formula  symmetry  case  method  remark  result
tetragonal SrCrO4  I4_1/amd, No. 141  -  ML-r2SCAN+U  -  ε_inf 3.28
triclinic MgMnInSbO6  P-1, No. 2  -  ML-HSE06  -  ε_inf 3.74
monoclinic GaNb3O9  C2/c, No. 15  -  ML-r2SCAN  -  estimated VBM–CBM gap 4.15 eV
PbSnTe2  P4/mmm  interstitial H  an ML model of the study of a defect (r2SCAN+rVV10, against HSE06's band edges)  further charges may be stable  formation energy of the defect with the Fermi level at mid-gap, under growth conditions that favour it 1.61 eV
tetragonal Pr4SbRh3  I4/mmm, No. 139  -  ML-r2SCAN+rVV10  -  bulk modulus B0 89 GPa
cubic Fr2KScBr6  Fm-3m, No. 225  -  ML-r2SCAN+rVV10  -  conduction-band effective mass 5.0 m₀
CaCuSF  P4/nmm  Li on Ca's site  ML-DD-RSH-CAM  further charges may be stable  charge-state transition level (0/-1) referenced to the VBM 0.25 eV
monoclinic DySi3O  P2_1/m, No. 11  -  ML-r2SCAN+rVV10  -  hole effective mass 0.52 m₀
a-Ge–Te–Se (7 at.% Ge, 6 at.% Te and 87 at.% Se)  -  -  ML-r2SCAN with HSE06's shift  a learned potential made the glass; this method failed a lab check  estimated optical band gap (Tauc) 1.38 eV
InAlAs (50% In)/AlAsSb (31.25% Sb) interface grown on GaAs(001)  -  -  ML-HSE06 + SOC  this method failed a lab check  band offset VBM(first layer) − VBM(second layer) -0.18 eV
orthorhombic Sb2In4O9  Pbam, No. 55  (201)-oriented surface  ML-r2SCAN  -  γ_surf 0.73 J m-2
Cu2BeSnTeSe3  Pmm2  -  ML-r2SCAN  -  bulk modulus B0 63 GPa
Li(110)/BaMg2Sb2(0001) junction  -  -  ML-r2SCAN+rVV10  this method failed a lab check  work of separation 0.98 J m-2
ZnMgTe (81.25% Zn)/ZnSeTe (12.5% Te) interface grown on CdSe(001)  -  -  ML-HSE06 + SOC  this method failed a lab check  band offset VBM(first layer) − VBM(second layer) 0.28 eV
CsH(110) on cubic HfO2(110)  -  -  ML-r2SCAN+rVV10 with HSE06 band edges  -  band offset VBM(film) − VBM(substrate) 0.89 eV
trigonal Ba21Ag3Te8PN7  P3m1, No. 156  (10-10)-oriented surface  ML-r2SCAN+rVV10  -  γ_surf 0.53 J m-2
triclinic Mg5O2(AsO4)2  P-1, No. 2  -  ML-r2SCAN+U+rVV10  -  bulk modulus B0 92 GPa
triclinic Rb4Nb2Si8O23  P-1, No. 2  -  ML-r2SCAN  -  low-frequency dielectric constant 7.6
PtSi(100) on top of Na2CaO2(011) [Immm]  -  -  ML-r2SCAN+rVV10 with HSE06 band edges  this method failed a lab check  electron injection barrier 1.38 eV
a-SiO2/a-HfO2 (oxide layer: 75% Mg + 25% P)  -  -  ML-r2SCAN  a learned potential made the glass; this method failed a lab check; the HfO2 is largely crystalline  gate threshold voltage shift -0.314 V
monoclinic B7O5F11  C2, No. 5  neutral F vacancy defect (Vac_F), F-rich conditions  ML-r2SCAN  -  energy of formation 6.33 eV
orthorhombic Tc3Al5B  Cmcm, No. 63  (010)-oriented surface  ML-r2SCAN  -  γ_surf 1.69 J m-2
tetragonal Co3CuGe4  I4/mmm, No. 139  -  ML-r2SCAN  -  rigidity modulus 61 GPa
triclinic Y20Ag2Bi3Pt10Pb  P1, No. 1  -  ML-r2SCAN  -  rigidity modulus 30.0 GPa